# Neural-network predictions

Compound  Symmetry  Method  Strongest IR peak position [cm⁻¹]
RbDyHgTe<sub>3</sub>  Cmcm  ML-r2SCAN+rVV10 and r2SCAN  91
Gd<sub>4</sub>O<sub>4</sub>Se<sub>3</sub>  Amm2  ML-r2SCAN  325
YSb<sub>3</sub>Se<sub>6</sub>  Pmn2<sub>1</sub>  ML-r2SCAN and HSE06  99
MgBi<sub>2</sub>S<sub>4</sub>  R32  ML-r2SCAN+rVV10 and r2SCAN  139
Cu<sub>2</sub>HfSn<sub>2</sub>S<sub>5</sub>  C2/m  ML-r2SCAN  137
monoclinic PbO(SeO<sub>3</sub>)  -  ML-r2SCAN+U and HSE06  816
Fr<sub>2</sub>Ti(NH<sub>2</sub>)<sub>6</sub>  R-3  ML-r2SCAN  711
Ba8SeF6  R-3  ML-r2SCAN  174